| formula | symmetry | case | method | remark | result |
|---|---|---|---|---|---|
| RbCsMoO4 | Cc | - | ML-DFT (r2SCAN) | - | effective mass of electrons 4.8 mₑ |
| LaBiO3 | P42/nmc | - | ML-r2SCAN+rVV10 | - | bulk modulus B 70 GPa |
| amorphous Y34La6O60 | - | - | ML-hybrid DFT (HSE06) | a learned potential made the glass | estimated E_gap (incl. tail states) 4.73 eV |
| CdGa4P4S | R3m | P_S defect, in the growth that favours it most | ML-r2SCAN with HSE06 band edges | further charges may be stable | midgap formation energy 0.10 eV |
| Cs2NaSr3Sc2Sb5 | C2/c | - | ML-r2SCAN+rVV10 | - | effective mass of a hole (m*h) 1.55 mₑ |
| AlGaAs (Al fraction 0.9375)–In0.25Ga0.75As0.25P0.75 heterointerface (substrate: GaAs(001)) | - | - | ML-HSE06 + SOC | this method failed a lab check | conduction band offset ΔEc (positive if lower in Al0.9375Ga0.0625As) 0.04 eV |
| Sr3Si3SbAsN4 | Pmm2 | - | ML-r2SCAN+rVV10 | - | bulk modulus B 68 GPa |
| K2RbFeF6 | R3m | - | ML-r2SCAN, quasi-harmonic to first order | - | r²SCAN orientation-averaged coefficient of linear thermal expansion at 300 K 31.4 10⁻⁶/K |
| TaW2Mo8 | C2/m | - | ML-DFT (r2SCAN) | - | estimated Eg 0.00 eV |
| Ca2YRuO6 | P2_1/c | - | ML-hybrid DFT (HSE06) | - | estimated Eg 2.46 eV |
| Ba2CaHf2O7 | I4/mmm | - | ML-hybrid DFT (HSE06) | - | high-frequency dielectric constant 3.85 |
| film of Cu (111) on rutile-type SnO2 (100) | - | - | ML-r2SCAN+rVV10 with HSE06 band edges | - | φBn -0.34 eV |
| Pd5Se8 | P-1 | - | ML-DFT-PBEsol | - | ΔHf -0.24 eV/atom |
| TiInO3 | P2_1/c | neutral V_O defect, O-rich | ML-DFT (r2SCAN) | - | ΔEf 4.27 eV |
| orthorhombic Cu2SnTe3 (010)/tetragonal AlInAs2 (100) [zincblende (110)] | - | - | ML-r2SCAN+rVV10 with HSE06 band edges | this method failed a lab check | φBn 0.76 eV |
| Hf2Ni | I4/mmm | (110) surface | ML-RPBE | - | oxygen adsorption energy calculated with the RPBE functional -2.80 eV |
| K2Po(OH)6 | R-3 | - | ML-DFT (r2SCAN) | without LO-TO splitting | highest Γ-point phonon frequency 3727 cm-1 |
| V5P3 | P6_3/mcm | - | ML-DFT (r2SCAN) | - | plasma frequency 2.20 eV |
| CoSn(SO4)2 | P-1 | - | ML-r2SCAN+U | - | bulk modulus B 53 GPa |
| La9InGe3Se21 | R3 | - | ML-DFT (r2SCAN) | - | ΔHf -1.70 eV/atom |
| LaCaPdAu | Amm2 | - | ML-DFT (r2SCAN) | - | bulk modulus B 61 GPa |
| Mg2GaSbN4 | Pc | (0 1 0) surface plane | ML-DFT (r2SCAN) | - | valence band maximum below the vacuum level 5.16 eV |
| RbAl5CdSn2As8 | I-42m | - | ML-r2SCAN+rVV10 | - | effective mass of electrons 0.36 mₑ |
| Ge5Si11 | P1 | As_Ge defect | ML-r2SCAN with HSE06 band edges | further charges may be stable | (+1/0) donor level above the valence band 1.03 eV |